| Compound | Theory | Ideal work of separation (unrelaxed) [J m-2] |
|---|---|---|
| monolayer PdSe2 on PtTe | ML-r²SCAN+rVV10 | 0.32 |
| monolayer WSi2N4 on Td-MoTe2 | ML-r²SCAN+rVV10 | 0.27 |
| PdS2 monolayer contacted by Ni(100) | ML-r²SCAN+rVV10 | 2.70 |
| ZrS3 monolayer contacted by Ga(010) | ML-r²SCAN+rVV10 | 0.88 |
| Sb2Te3 monolayer contacted by Zn(10-10) | ML-r²SCAN+rVV10 | 0.45 |
| SnSe2 monolayer contacted by Al(110) | ML-r²SCAN+rVV10 | 5.99 |
| MoSSe monolayer (Se side down) contacted by PdTe2 | ML-r²SCAN+rVV10 | 0.30 |
| PtSe2 monolayer contacted by Co(0001) | ML-r²SCAN+rVV10 | 1.48 |
| α-In2Se3 monolayer (octahedral In down) contacted by HfSiS | ML-r²SCAN+rVV10 | 0.33 |
| monolayer MoSe2 on TaS2 | ML-r²SCAN+rVV10 | 0.35 |
| monolayer α-In2Se3 (tetrahedral In down) on RuO2(110) | ML-r²SCAN+rVV10 | 0.40 |
| MoSSe monolayer (S side down) contacted by IrO2(110) | ML-r²SCAN+rVV10 | 0.52 |
| monolayer GaSe on Td-WTe2 | ML-r²SCAN+rVV10 | 0.23 |
| monolayer GeS on Pt(111) | ML-r²SCAN+rVV10 | 2.30 |
| monolayer GaTe on Sc(0001) | ML-r²SCAN+rVV10 | 2.90 |
| monolayer WSi2N4 on Sn(100) | ML-r²SCAN+rVV10 | 0.33 |
| monolayer MoSSe (Se side down) on HfSiS | ML-r²SCAN+rVV10 | 0.30 |
| GeS monolayer contacted by CoSi2(110) | ML-r²SCAN+rVV10 | 1.81 |
| monolayer SnS2 on In(001) | ML-r²SCAN+rVV10 | 0.86 |
| HfSe2 monolayer contacted by Pd(100) | ML-r²SCAN+rVV10 | 1.36 |
| PtSe2 monolayer contacted by Td-MoTe2 | ML-r²SCAN+rVV10 | 0.28 |
| MoS2 monolayer contacted by W(111) | ML-r²SCAN+rVV10 | 2.20 |
| ZrNCl monolayer contacted by IrTe2 | ML-r²SCAN+rVV10 | 0.22 |
| monolayer MoSSe (Se side down) on Sb(0001) | ML-r²SCAN+rVV10 | 0.24 |
| MoSi2N4 monolayer contacted by Cu(111) | ML-r²SCAN+rVV10 | 0.44 |
| ZrS3 monolayer contacted by Au(110) | ML-r²SCAN+rVV10 | 0.71 |
| WSSe monolayer (S side down) contacted by Zn(0001) | ML-r²SCAN+rVV10 | 0.45 |
| ZrNCl monolayer contacted by VSe2 | ML-r²SCAN+rVV10 | 0.24 |
| BiOI monolayer contacted by Ta(100) | ML-r²SCAN+rVV10 | 1.09 |
| SnS monolayer contacted by VTe2 | ML-r²SCAN+rVV10 | 0.35 |
| monolayer MoS2 on Mo(100) | ML-r²SCAN+rVV10 | 2.69 |
| monolayer h-BN on Cd(0001) | ML-r²SCAN+rVV10 | 0.32 |